Rough figures, taken from calculations and perturbed at random.

When a Ti dopant on a Hf site next to a Si dopant on a Hf site (Ti_Hf–Si_Hf) in HfO₂ (Pca2₁) is treated with approximate PBE0, the binding energy of the complex (Si_Hf (q = +1) + Ti_Hf (q = 0) → (Si_Hf–Ti_Hf) (q = +1), energy released on pairing) is 0.15 eV.
The binding energy of the complex (Ti_Al (q = +1) + Zr_Al (q = +1) → (Ti_Al–Zr_Al) (q = +2), energy released on pairing) for a Zr dopant on an Al site next to a Ti dopant on an Al site (Zr_Al–Ti_Al) in wurtzite AlN, according to approximate r2SCAN, is -0.43 eV.
[approximate r2SCAN] The binding energy of the complex (C_O (q = 0) + Hᵢ (q = +1) → (C_O–Hᵢ) (q = +1), energy released on pairing) for the H interstitial next to a C dopant on an O site (Hᵢ–C_O) in ZrHfO₄ (Pc, alloy in an ordered configuration) is about 1.38 eV.
Approximate HSE06 binding energy of the complex (Ca_Al (q = +1) + V_Al (q = +2) → (Ca_Al–V_Al) (q = +3), energy released on pairing) for Ca on Al's site next to a vacancy of Al in α-Al2O3 (R-3c) (remark: Ca_Al–v_Al(+3) can rearrange into a lower defect; the host may rearrange around Ca_Al–v_Al(+3); Ca_Al–v_Al can rearrange into a lower defect; v_Al(+2) can rearrange into a lower defect; the host may rearrange around v_Al(+2); v_Al can rearrange into a lower defect): about 0.68 eV.
